TmCrS3 / ML-estimated bandgap / 1.10 eV